Rough figures, taken from calculations and perturbed at random.

Turning to W on a Ge (110) substrate, the approximate r2SCAN with HSE06 band edges p-type Schottky barrier amounts to about -0.1 eV.
For Vac_La-mediated Zn_La diffusion in hexagonal lanthanum sesquioxide (net charge -4) (remark: The guest and the vacancy have formal charges of one sign, so they may repel, and be kept together only by the definition), the approximate r2SCAN maximum saddle-point energy of jumps in which the solute moves is 0.58 eV.
For the energy to transfer the dopant from the GaAs interior to the interface of Cd substituting for Ga or In at the In0.5Ga0.5P/GaAs(001) interface (0.78·10¹⁴ at./cm²), approximate r2SCAN yields -0.13 eV.
In the approximate HSE06 description of interstitial Co (Co_i) diffusion in tetragonal tin(II) oxide (singly positive, unpaired electrons: 2), the migration barrier in the (0 0 1) plane is 0.22 eV.
Evaluating the Eb (Al_Hf⁻ + Y_Hf⁻ -> (Al_Hf–Y_Hf)²⁻, positive means attraction) for the Al–Y complex (Al_Hf–Y_Hf) in monoclinic hafnium(IV) oxide with approximate PBE0 gives 0.30 eV.
The valence band offset Ev(BaWO4) − Ev(ZnAs2) for a film of tetragonal BaWO4 (001) on monoclinic ZnAs2 (100), according to approximate r2SCAN+rVV10 with HSE06 band edges, is about -4.72 eV.
In this work, the Eb (Ga_As⁺ + Mg_Ga⁻ + 3 h⁺ -> (Ga_As–Mg_Ga)³⁺, positive means attraction) for the Ga–Mg complex (Ga_As–Mg_Ga) in ZB gallium monoarsenide at the approximate HSE06 level is about 0.81 eV.
[approximate HSE06+SOC] The E_seg relative to the bulk for Ga for Ge in plane 3 (site 5, with 2 Ge and 2 Si as neighbours) at a contact of amorphous Ti0.50(Si,Ge)0.50 on Si0.5Ge0.5, wide sample 7 is about -0.45 eV.
Approximate r2SCAN+rVV10 with HSE06 band edges predicts the n-type Schottky barrier for a face-centered cubic Au (111)/orthorhombic Sr2Sn (100) stack (remark: this method failed a lab check: a barrier's change between two metals on one substrate) to be 0.74 eV.
Within the approximate HSE06 approximation, the Eb (N_O⁰ + Y_La⁰ -> (N_O–Y_La)⁰, positive means attraction) for N on O's site next to Y on La's site in hexagonal La2O3 (P-3m1) takes the value about 0.23 eV.
Q: What is the approximate HSE06 metastable Ec − ε(2-/3-) for Ge on Zr's site next to La on Zr's site in monoclinic ZrO2 (P21/c)? A: about 1.5 eV.
What does approximate HSE06 give for the migration barrier in the (0 0 1) plane of interstitial Na (Na_i) diffusion in wurtzite zinc monoxide (singly positive)? 1.0 eV.
Estimated valence band offset Ev(AlN) − Ev(GeTe) for a film of hexagonal AlN (10-10) on cubic GeTe (100) (approximate r2SCAN+rVV10 with HSE06 band edges): -3.4 eV.
